Machine-learning estimates (not simulated directly):

Calculations on PrTbTe2 [R-3m] with ML-DFT-r2SCAN yield a formation energy from the elements of -1.61 eV atom⁻¹.

Calculations on O vacancy in Li4Pa3NO12 [R3] with ML-DD-RSH-CAM (remark: further charges may be stable) yield a (+/0) CTL above the VBM of 3.54 eV.

Calculations on the junction between In$_{0.75}$Al$_{0.1875}$Ga$_{0.0625}$As and AlAs, strained to InP (001) with ML-HSE06+SOC (remark: this method failed a lab check) yield a conduction band discontinuity ΔE$_c$ (positive if higher in AlAs) of 0.52 eV.

With ML-DFT-r2SCAN, we obtain for Ga$_2$Zn$_3$Ge$_3$N$_8$ [No. 81] a CBM effective mass of 0.186 m0.